Learned estimates of DFT results (not simulated directly).

Crystal & Symmetry & Case & Method & Remark & Result \\
\hline
triclinic Tl₃PS₃ & P1̄ & - & ML-r2SCAN and r2SCAN+rVV10 & - & static dielectric constant ε0 23.4 \\
triclinic Rb₉Ba₂Pu₃UGe₉O₃₃ & P1̄ & - & ML-DFT (r2SCAN) & - & electron effective mass 18.1 m_0 \\
monoclinic SrZrSi₂O₇ & C2 & - & ML-hybrid DFT (HSE06) & - & predicted VBM–CBM gap 6.53 eV \\
Cu2HgIn2S5 & Cm & As on S's site & ML-hybrid DFT (HSE06) & further charges may be stable & transition level ε(0/−) measured from the VBM 0.12 eV \\
Ga3As & R-3m & - & ML-DFT (PBEsol) & - & incompressibility 62 GPa \\
CdZnMn2Te4 & I-42m & - & an ML model of an optimally tuned hybrid with spin-orbit coupling & - & predicted VBM–CBM gap 2.61 eV \\
triclinic Zn₄SnBi₂Pd₂₄Au₂ & P1 & - & ML-DFT (r2SCAN) & - & incompressibility 160 GPa \\
PbYF5 & C2/c & - & ML-hybrid DFT (HSE06) & - & predicted VBM–CBM gap 6.57 eV \\
Nb2Pd9Zn & P4/mmm & - & ML-DFT (r2SCAN) & - & Drude plasma frequency 2.19 eV \\
tetragonal CaAlAs₂ & P4/nmm & - & ML-DFT (r2SCAN) & - & Drude plasma frequency 4.77 eV \\
glassy Pb-Ti-Zr (34 at.% Ti and 27 at.% Zr, balance Pb) & - & - & ML-DFT (r2SCAN) & a learned potential made the glass & formation energy per atom (E_form) -0.03 eV per atom \\
orthorhombic silver aluminum disulfide & Pna2₁ & Zn atom occupying an Al lattice site & ML-DD-RSH-CAM & further charges may be stable & transition level ε(0/−) measured from the VBM 0.71 eV \\
C6H4S2Sr2O5 & P21/c & H vacancy & ML-r2SCAN+rVV10 with HSE06 band edges & further charges may be stable & transition level ε(0/−) measured from the VBM 2.06 eV \\
trigonal AgAlCr₂O₈ & P3̄ & - & ML-DFT (r2SCAN) & - & electron effective mass 4.4 m_0 \\
W₂B/AlAs(110) & - & - & ML-r2SCAN with HSE06 band edges & this method failed a lab check & Schottky barrier Φn 0.66 eV \\
monoclinic nickel metavanadate & C2/m & Ni vacancy (v_Ni) diffusion, ion charge: 2, path: the easiest & ML-HSE06 on a learned potential's paths & - & migration energy barrier 1.08 eV \\
amorphous Si66La34 oxynitride with 31% N & - & - & an ML model of a learned potential & - & density ρ 4.16 g/cc \\
orthorhombic SiBrF (1 2 0) & Cmcm & - & ML-r2SCAN+rVV10 & - & ionization energy 6.12 eV \\
triclinic Ba₃SiBiPd₇Au₄ & P1 & - & ML-DFT (r2SCAN) & - & Drude plasma frequency 2.79 eV \\
rhombohedral InAlSe & R3̄m & - & ML-r2SCAN+rVV10 & - & predicted VBM–CBM gap 0.00 eV \\
I4/mcm Mo5Ge3(110) on R-3m Bi2Te3(0001) & - & - & ML-r2SCAN+rVV10 & this method failed a lab check & work per unit area to separate the interface into two free surfaces 1.49 J/m² \\
orthorhombic RhNbO₄ & Cmm2 & - & ML-DFT (r2SCAN) & - & ε_elec from r2SCAN 8.9 \\
tetragonal Si₂Ni₃Ir₃ & P4mm & - & ML-r2SCAN+rVV10 & - & ΔHf -0.40 eV per atom \\
orthorhombic LiLaZr₂N₄ & Cmcm & - & ML-DFT (r2SCAN) & - & ΔHf -1.65 eV per atom \\